Compound & Space group & Case & Theory & Remark & Result \\
\hline
a-Zr₀.₉Ta₀.₁O₂.₀₅ gate dielectric on 1L-MoTe₂ & - & - & ML-r²SCAN with hybrid band edges & a learned potential made the glass; this method failed a lab check & CBO (insulator relative to the semiconductor) 1.2 eV \\
CoNiGeAs & Pmn2₁, no. 31 & - & ML-r²SCAN+rVV10 & - & bulk modulus B_0 162 GPa \\
LaCo6As4 & P-6m2 & - & ML-r²SCAN & - & shear modulus G 79 GPa \\
La₅Al₃Ga₂O₁₅ & P2₁/c, no. 14 & - & ML-r²SCAN & without LO-TO splitting & highest phonon wavenumber at q = 0 (without LO–TO splitting) 833 cm-1 \\
Sc₂BeB₂C (11-23) & P-6m2, no. 187 & - & ML-LDA & - & specific surface energy 2.6 J m⁻² \\
MgSe2 & Pa-3 & I on Se's site & ML-HSE & further charges may be stable & trap level E_t − E_v (-/0) 1.7 eV \\
Ba9Bi2Sn6 & Cmcm & neutral Sn vacancy, Sn-rich & ML-r²SCAN+rVV10 & - & defect formation energy 1.8 eV \\
InₓGa₁₋ₓAs (x = 0.25)/Si₁₋ₓGeₓ (x = 0.09375) on a (001) AlAs₀.₈₁₂₅P₀.₁₈₇₅ substrate & - & - & ML-HSE06 + SOC & this method failed a lab check & CBO (second layer − the first layer) -0.3 eV \\
Mg₅MnV₂O₈ & I2₁2₁2₁, no. 24 & - & ML-r²SCAN+U & - & bulk modulus B_0 170 GPa \\
LaCo₂Cd₃ (010) & Cmcm, no. 63 & - & ML-r²SCAN & - & E_ads of H₂O (r2SCAN) -0.7 eV \\
NbPd3 on InAlAs2(001) & - & - & ML-r²SCAN with HSE06 band edges & this method failed a lab check & Schottky barrier Φ_n 0.6 eV \\
Cu3Au-type HfRh₃ & - & - & ML-r²SCAN & - & bulk modulus B_0 239 GPa \\